Crystal; Symmetry; Theory; Refractive index at long wavelengths
LiYCdSe3; Cmcm; ML-r2SCAN+rVV10 shifted to the HSE06 gap; 2.45
ZnPuF6; P-1; ML-r2SCAN shifted to the HSE06 gap; 1.531
orthorhombic Sc3TeP3Se9S2; Cmc21; ML-r2SCAN+rVV10 shifted to the HSE06 gap; 2.72
orthorhombic yttrium iridium oxide (YIrO4); Cmc21; ML-r2SCAN shifted to the HSE06 gap; 2.99
monoclinic BiTi2PrNa2O8; P21; ML-r2SCAN shifted to the HSE06 gap; 2.17
monoclinic K3CuF6 (potassium hexafluorocuprate(III)); P21/c; ML-r2SCAN shifted to the HSE06 gap; 1.494
Sr2CaS3; P-3m1; ML-r2SCAN shifted to the HSE06 gap; 2.09
NaFe2O3; P21/m; ML-r2SCAN+U shifted to the HSE06 gap; 2.13
monoclinic Fe2Ge2O7; P21/c; ML-r2SCAN shifted to the HSE06 gap; 1.94
monoclinic zinc magnesium chloride (Zn2MgCl6); C2/c; ML-r2SCAN+rVV10 shifted to the HSE06 gap; 1.72
orthorhombic calcium uranium hydride (Ca2UH8); Immm; ML-r2SCAN shifted to the HSE06 gap; 2.24
trigonal BaPtO3 (barium platinate); P-3m1; ML-r2SCAN shifted to the HSE06 gap; 2.19
monoclinic rubidium gallium molybdenum oxide (RbGaMo2O8); C2/c; ML-r2SCAN shifted to the HSE06 gap; 1.84
clinopyroxene NiCaGe2O6; -; ML-r2SCAN+U shifted to the HSE06 gap; 1.83
CrLiSi2O6 pyroxene; P21/c; ML-r2SCAN+U shifted to the HSE06 gap; 1.74
Rb8Sb2Po; P42/mnm; ML-r2SCAN shifted to the HSE06 gap; 2.40